Estimates, from a fitted model

ML-estimated fundamental gap [eV]
PrSn$_3$S$_4$: 1.11
C3H6Bi4I6: 1.23
LuMg$_2$O$_4$: 5.39
SrMgGeS$_4$: 3.30
Ag$_7$GeSe$_5$I: 0.96
Ag0.5Rb0.5GaSe2: 1.87
Yb$_4$GaAgS$_8$: 1.91
Zn$_{0.1}$Hg$_{0.9}$Pt$_2$Se$_3$ (#164): 0.67
Nd$_{1.96}$Ho$_{0.04}$MnNiO$_6$: 1.50
NaBi$_{12}$I$_3$O$_{17}$: 2.61
Ba2As0.18Bi1.82Se5: 0.95
Cs4FeH6O6: 2.79
Ga$_5$Ge$_{2.85}$Si$_{0.15}$N: 0.87
Ge$_{0.75}$Si$_{0.25}$O$_2$: 5.74
CdSe$_{0.94}$S$_{0.06}$: 1.74
NiS$_{0.93}$I$_{0.07}$: 0.60